Estimates, from a fitted model

Columns: ML-estimated bandgap [eV]; ML-estimated CTE [10⁻⁶ K⁻¹]; ML-estimated shear modulus [GPa]; ML-estimated volume modulus [GPa]; ML-estimated thermal conductivity [W/(m K)]
Ba3Sc2SeO5 is 3.59 12 44 88 2.15
FeP2ClO7 is 2.41 10 30 49.9 4.51
Tl2In2SeS2.95Te0.05 is 2.25 12 15 31.3 0.61
In0.01Ga0.004Cu0.006Sn1.01Te is 0.25 19 21 36.8 2.57
Zn4BeSe5 is 3.11 8 32 71 5.0
trigonal TlEr3Br3Cl4 (No. 159) is 2.78 23 11 23.4 1.10
CuIn0.42Ga0.58Se2 is 1.31 9 26 61 3.71
GeSe0.97Lu0.03 is 1.15 14 19 35.1 1.52
AgGa5S8 is 2.89 8 23 48.5 1.92
Cd4KTe3ClO5 is 2.34 17 17 43.3 1.17
K2DyCu3Te4 is 1.18 22 16 31.2 0.89
Ge0.95Ag0.05 is 0.58 12 35 64 14.4
Fe1.92Ni0.08O3 is 2.13 10 75 207 9.1
HgNaAgGeS4 is 2.09 10 14 42.3 0.479
Sr3ZnSb1.3As0.7O9 is 4.27 11 55 138 2.38
Si0.4Ge0.6O2 is 6.32 8 36 48.4 8.7
cubic Cd0.25Mn0.75Cl2 (No. 225) is 4.91 20 12 27.5 1.23
KBaCO3F is 6.29 21 20 44.7 1.37
tetragonal V2ScDyS8 (No. 141) is 1.39 9 22 60 2.40
Er3Nd2O7 is 5.05 9 70 152 2.80
CsSe2O6 is 3.91 32 11 20.0 1.27
Ta2O2F3 is 0.98 10 59 115 3.11
GaLiSiTe4 is 1.53 13 13 25.0 1.79
Ga4Si2Te7 is 1.13 14 14 27.5 1.72
AgGdBaTe3 is 1.44 16 20 37.2 0.80
MgRbI3 is 4.56 35 7.2 14.6 0.52
Ca4B2N4O is 4.10 10 39 90 4.02
Tl2Cu2Sn0.6Ge0.4S4 is 1.47 13 18 40.0 0.58
PrRu2H7Pd is 1.71 16 44 85 7.8
Na1.9Ag0.1W2Se2O11 is 3.45 18 24 46.3 1.62
HgBrCl0.85I0.15 is 3.24 36 6.5 15.0 0.346
CoSO3 is 3.96 12 39 75 2.96